crystal	symmetry	theory	result
Co4B6O13	I-43m	ML-r2SCAN	largest clamped film e31f 0.097 C/m²
ScBi3Se6	P21/c	ML-r2SCAN+rVV10	predicted band gap with spin-orbit coupling 0.64 eV